Surrogate-model predictions

According to surrogate r2SCAN+rVV10, LiRhO2 (10-14) covered by Ru (10-10) (remark: this method failed a lab check: work of separation) has a work of separation of 2.8 J/m².
At the surrogate r2SCAN+rVV10 level, RuS2 (100) covered by Cu3VSe4 (100) shows a work of separation of 1.1 J/m².
At the surrogate r2SCAN+rVV10 level, NiSi3P4 (100) covered by tetragonal HfO2 (001) shows a work of separation of 1.1 J/m².
According to surrogate r2SCAN+rVV10, Pd20Te7 (01-12) covered by Sc5Si3 (10-10) has a work of separation of 3.4 J/m².